Na2RbCrBr6 (R-3m) by ML-r2SCAN+U+rVV10 shifted to the HSE06 gap -> E_onset (direct absorption, α = 10/μm) 3.60 eV
monoclinic La3Sb3Ir2Pd (C2/m) by ML-r2SCAN -> mean interband ε″ (800–2500 nm) 21.4
trigonal NaZrIn2TeF11 (P31m) by ML-r2SCAN+rVV10 -> ΔE(VB1–VB2) 1.093 eV
orthorhombic Al2AgZn16 (C222) by ML-r2SCAN -> free-carrier plasma energy without interband screening 6.11 eV
Ti4ZnGeN2 (P-6m2), (10-13) surface by ML-r2SCAN -> mean in-plane tensile surface stress 1.52 N/m
Ca7SmZr16Pd8 (P-1) by ML-r2SCAN (remark: 4f moments left out) -> magnetic moment per atom 0.002 Bohr magnetons per atom
orthorhombic ScCu4Y (Aea2) by ML-r2SCAN -> volume 16.1 Å^3/atom
tetragonal Sr28Mg21Zn7Pt (P4/mmm) by ML-r2SCAN -> imaginary part of the interband dielectric function at 1 eV 20.2
monoclinic As2SeS2 (P21/c) by ML-r2SCAN + SOC -> r²SCAN bandgap including SOC 1.30 eV
Mg3V (Immm) by ML-r2SCAN -> root-mean-square Fermi velocity 5.01 ×10⁵ m/s
orthorhombic Sr2Au2Sn (Fdd2) by ML-r2SCAN -> T_lum (film thickness 10 nm) 33.5 %
lithium niobate-type LiTaO3 (10−10)–Ni (001) interface by ML-r2SCAN+rVV10 (remark: this method failed a lab check) -> min(W_sep, 2γ_metal) 1.50 J/m^2
orthorhombic K4EuP2S8 (Ibam) by ML-r2SCAN+rVV10 -> transverse acoustic velocity 2.27 km s⁻¹
trigonal BaMg2ZnCu2O6 (P3121) by ML-r2SCAN -> ε_ionic 8.7
monoclinic YbMnS2Br (C2/m) by ML-r2SCAN -> upper limit of the phonon spectrum 314 cm⁻¹
monoclinic Al2O3 (100)/cubic BaSnO3 (110) by ML-r2SCAN+rVV10 -> interface dipole barrier 0.79 eV
monoclinic K3NaSb2Te4S2 (P21/m) by ML-r2SCAN + SOC -> spin splitting ΔE_VB 0.00 meV
hexagonal Ca8Mg8In7Au6 (P63/mmc) by ML-r2SCAN -> ρ_0λ product 34.9 ×10⁻¹⁶ Ω m²
orthorhombic ScSBr (Pnma) by ML-r2SCAN+rVV10 -> θ_D (from mean phonon frequency) 365 K
Ca3BiN (P63/mmc) by ML-r2SCAN+rVV10 shifted to the HSE06 gap -> refractive index perpendicular to the c axis at 589 nm 3.65
monoclinic ZrGa6Se9S2 (P21/m) by ML-r2SCAN and r2SCAN+rVV10 -> ε_ionic 3.85
monoclinic Cu3BiAs2O9 (C2/m) by ML-r2SCAN -> ε_ionic 13.4
hexagonal RuPdBi (P-62c) by ML-r2SCAN -> minimum plasma energy ħω_p 2.66 eV
cubic YSb (100)/cubic CdTe (110) by ML-r2SCAN+rVV10 -> shortest nearest-neighbor distance across the interface 2.91 angstrom